Estimates, from a fitted model

For each compound: ML-estimated elastic constant C11 [GPa]; ML-estimated melting point [K]
Al2PdO: 223, 1500
Lu3As3Au2O15: 176, 1400
Zn0.44Mg0.56Se: 80, 1500
CdHF3: 95, 820
BiCuTl2Cl6: 34.4, 630
Tl3AsO3: 41.6, 680
Ni2Tl2Zr2PrF17: 97, 1100
Ag3MgCl5: 51, 710
Hf0.9Tm0.1O1.909: 371, 2500
ZnCa: 49.9, 930
Al0.8Co6.32O0.264W0.616: 264, 1500
Dy3AsTe3: 100, 2000
Al0.33Y0.67N: 230, 2100
Ni0.44Mn0.56: 166, 1400
EuTi0.89Nb0.11O3: 310, 2100
Hf6MgZrN10: 387, 2500
zinc monoiodide (ZnI): 28.8, 720
Pm-3m Al0.8Co6.27Ir0.05W0.88: 274, 1600
Gd2S2O7: 146, 1400
Au2GaMn: 118, 1100
RbNiBr0.4Cl2.6: 39.4, 960
NaBaF3: 101, 1300
LaB: 136, 1700
EuHF: 105, 1300